C18H17IS3 [P21]
functional: ML-r²SCAN+rVV10
hole mass: 8.8 m_e

AuGaSiO5 [Pmma]
functional: ML-r²SCAN+rVV10
hole mass: 2.38 m_e

NaLiIrCl6 [P-31c]
functional: ML-DFT (r2SCAN)
hole mass: 6.4 m_e

Na2TlInO4 [P2/m]
functional: ML-DFT (r2SCAN)
hole mass: 2.37 m_e